film of Fm-3m HfO<sub>2</sub>(111) on P6<sub>3</sub>/mmc Ta<sub>2</sub>GaC(0001); ML-r2SCAN+rVV10 (remark: this method failed a lab check); work per unit area to separate the interface into two free surfaces 2.49 J/m^2
I4/m Zr5Te4(110) on P63/mmc Sc2O2S(0001); ML-r2SCAN+rVV10 (remark: this method failed a lab check); work per unit area to separate the interface into two free surfaces 0.62 J/m^2
Fm-3m BaF2(110) on R-3m Sb2Te2Se(0001); ML-r2SCAN+rVV10 (remark: this method failed a lab check); work per unit area to separate the interface into two free surfaces 0.25 J/m^2
film of Pm-3m Sr<sub>3</sub>BiN(110) on P4<sub>2</sub>/mnm MgF<sub>2</sub>(100); ML-r2SCAN+rVV10 (remark: this method failed a lab check); work per unit area to separate the interface into two free surfaces 0.46 J/m^2
film of I4<sub>1</sub>/amd Mo<sub>2</sub>N(100) on Fddd BaAu<sub>2</sub>P<sub>4</sub>(011); ML-r2SCAN+rVV10 (remark: this method failed a lab check); work per unit area to separate the interface into two free surfaces 2.30 J/m^2
I4/mmm La2BiO2(103) on I-42d AgAlTe2(101); ML-r2SCAN+rVV10 (remark: this method failed a lab check); work per unit area to separate the interface into two free surfaces 0.81 J/m^2
film of P-6m2 WC(10-10) on Pmc2<sub>1</sub> AlInN<sub>2</sub>(010) [wurtzite (10-10)]; ML-r2SCAN+rVV10 (remark: this method failed a lab check); work per unit area to separate the interface into two free surfaces 2.38 J/m^2
film of P6<sub>3</sub>/mmc Ti(0001) on Ccce AuSn<sub>4</sub>(001); ML-r2SCAN+rVV10 (remark: this method failed a lab check); work per unit area to separate the interface into two free surfaces 2.95 J/m^2
film of P6/mmm TaB<sub>2</sub>(10-11) on R-3m NaHF<sub>2</sub>(01-12); ML-r2SCAN+rVV10 (remark: this method failed a lab check); work per unit area to separate the interface into two free surfaces 0.42 J/m^2
Fm-3m LiBr(100) on P63mc CdS(11-20); ML-r2SCAN+rVV10 (remark: this method failed a lab check); work per unit area to separate the interface into two free surfaces 0.34 J/m^2
P6/mmm HfB2(0001) on I41/a HfGeO4(001); ML-r2SCAN+rVV10 (remark: this method failed a lab check); work per unit area to separate the interface into two free surfaces 3.26 J/m^2
R-3m Ti8C5(0001) on Pmc21 AlInN2(010) [wurtzite (10-10)]; ML-r2SCAN+rVV10 (remark: this method failed a lab check); work per unit area to separate the interface into two free surfaces 4.12 J/m^2
Pnma CaTiO3(001) on Fm-3m Cu(100); ML-r2SCAN+rVV10 (remark: this method failed a lab check); work per unit area to separate the interface into two free surfaces 1.24 J/m^2
P-6m2 MoP(0001) on P-3m1 MgCl2(0001); ML-r2SCAN+rVV10 (remark: this method failed a lab check); work per unit area to separate the interface into two free surfaces 0.39 J/m^2
film of Pmmn Cu<sub>3</sub>Al(100) on Cmcm CaSO<sub>4</sub>(001); ML-r2SCAN+rVV10 (remark: this method failed a lab check); work per unit area to separate the interface into two free surfaces 0.36 J/m^2
film of P-1 HfZrO<sub>4</sub>(001) [baddeleyite (001)] on P6<sub>3</sub>/mmc Ti<sub>3</sub>SiC<sub>2</sub>(0001); ML-r2SCAN+rVV10 (remark: this method failed a lab check); work per unit area to separate the interface into two free surfaces 3.38 J/m^2
film of I4/mcm Hf<sub>2</sub>Ge(101) on Fm-3m TiC(100); ML-r2SCAN+rVV10 (remark: this method failed a lab check); work per unit area to separate the interface into two free surfaces 2.84 J/m^2
film of Pnma Sb<sub>2</sub>Se<sub>3</sub>(101) on Fdd2 PdF<sub>4</sub>(100); ML-r2SCAN+rVV10 (remark: this method failed a lab check); work per unit area to separate the interface into two free surfaces 1.59 J/m^2
film of Pnma NaMgF<sub>3</sub>(001) on Fddd Sc<sub>2</sub>S<sub>3</sub>(001); ML-r2SCAN+rVV10 (remark: this method failed a lab check); work per unit area to separate the interface into two free surfaces 0.96 J/m^2
film of I4<sub>1</sub>md TaAs(101) on R-3 NaBiO<sub>3</sub>(0001); ML-r2SCAN+rVV10 (remark: this method failed a lab check); work per unit area to separate the interface into two free surfaces 4.17 J/m^2
film of Fm-3m ZrC(100) on P6<sub>3</sub>/mmc WSe<sub>2</sub>(0001); ML-r2SCAN+rVV10 (remark: this method failed a lab check); work per unit area to separate the interface into two free surfaces 0.52 J/m^2
film of I4/mmm Ca<sub>4</sub>Bi<sub>2</sub>O(001) on Pnma BaI<sub>2</sub>(100); ML-r2SCAN+rVV10 (remark: this method failed a lab check); work per unit area to separate the interface into two free surfaces 0.34 J/m^2
film of Fd-3m Ge(111) on I-42d CuInTe<sub>2</sub>(110); ML-r2SCAN+rVV10 (remark: this method failed a lab check); work per unit area to separate the interface into two free surfaces 1.20 J/m^2
film of Fm-3m K<sub>2</sub>Se(110) on Ama2 Sr<sub>2</sub>SnS<sub>4</sub>(010), lattice match 2; ML-r2SCAN+rVV10 (remark: this method failed a lab check); work per unit area to separate the interface into two free surfaces 0.63 J/m^2